Values estimated by a neural network (not simulated directly):

When Fr7K3Cr3F20 in P1 is calculated with ML-r2SCAN, quasi-harmonic to first order, the direction-averaged linear expansion coefficient αL(300 K) computed with the r2SCAN functional is 29 ppm/°C. We ran ML-r2SCAN+rVV10 on non-crystalline (SiO2)0.925(P2O5)0.054(B2O3)0.022 (remark: a learned potential made the glass) and found that its ΔEf is -2.9 eV atom⁻¹. When AlGaN2 (100) [wurtzite (11-20)] on top of NaScO2 (0001) is calculated with ML-r2SCAN+rVV10 with HSE06 band edges, the valence band offset ΔEv (positive if lower in NaScO2) is -1.5 eV. When the (311) surface of Mn3Ga in P4/mmm is calculated with ML-r2SCAN meta-GGA, the surface energy γ is 1.6 J/m2. When Nb1 Ta2 Zn1 in Imma, #74 is calculated with ML-r2SCAN meta-GGA, the estimated VBM–CBM gap is 0.0 eV. We ran ML-r2SCAN meta-GGA on the (01-12) surface of Ca3HfP2F4 in P-3m1 and found that its surface energy γ is 0.6 J/m2. We ran ML-r2SCAN+rVV10 on a film of CoGa3 (001) on SrTiO3 (100) (remark: this method failed a lab check) and found that its work per unit area to separate the interface into two free surfaces is 1.6 J/m2. We ran ML-r2SCAN meta-GGA on non-crystalline Nb68Ni17B13H2 (2.424 g/cm3) (remark: a learned potential made the glass) and found that its static k value is 18. When non-crystalline (SiO2)0.734(La2O3)0.266 is calculated with ML-r2SCAN meta-GGA (remark: a learned potential made the glass), the formation energy E_f is -3.3 eV atom⁻¹. When nickel at the aluminum position in ordered In0.75Al0.25P in P-43m, #215 is calculated with ML-DD-RSH-CAM (remark: further charges may be stable), the (-/0) defect level above the top of the valence band is 0.6 eV. When As3 Cs1 O12 Zr2 in P2_13, #198 is calculated with ML-r2SCAN meta-GGA, the electron effective mass m* is 2.7 m0. When amorphous As65Sc26Mg9 oxynitride with 15% N is calculated with ML-HSE06 hybrid DFT (remark: a learned potential made the glass), the estimated band gap including tail states is 3.9 eV. When an isolated La solute atom in Ge in I4_1/amd, #141 is calculated with ML-r2SCAN meta-GGA, the impurity solution energy relative to its pure element is -0.2 eV. When the (1 1 -1) facet of Ba2 H6 Ru1 in C2/c, #15 is calculated with ML-RPBE, the *CO adsorption energy ΔE from RPBE is -0.9 eV. When V5Si3 on GaN(10-10) is calculated with ML-r2SCAN meta-GGA, the specific interfacial energy is 2.2 J/m2. We ran ML-r2SCAN+rVV10 on a film of Pd (110) on SiGe (110), coincidence cell 2 (remark: this method failed a lab check) and found that its work per unit area to separate the interface into two free surfaces is 4.1 J/m2.